Estimates, from a fitted model

Each compound, then its ML-estimated band-gap energy [electron volts]
Ag3Se4V = 1.06
Ba2O2SiTe2 = 2.36
Cu6PS4.75O0.25Br = 2.15
Ca2MgO6Os = 0.72
ZnCu0.9Ag1.1SnS4 [I-4] = 1.58
Ag2MnP2Se6 [I4/mcm] = 1.78
ZnCu1.81Ag0.19SnSe4 = 1.00
Ca2HgSe3 = 2.07
Al0.29Ga0.71As = 1.80
CuCr0.8Ti1.2Se4 = 0.26
B2Pd2S5 = 1.73
K1.84Cs0.16PdN4O12 = 2.67
Cs2Rb2Te4Zr = 2.41
LaMg3P3 = 1.12
Ba3InAs2.8P0.2 = 0.81
Pb0.85Ba0.15Se = 0.57
CeSe2O6 = 3.52
Sr3In2P4O16 = 4.35
Bi1.6Sb0.4Te2S = 0.26
K0.95Cs0.05CuSnSe3 = 1.20
Mn0.3Zn0.7GeN2 = 2.82
Be0.25Zn0.75Bi = 0.34
Cd4Sb1.98Bi0.02I3 = 1.84
F4GeILu = 3.89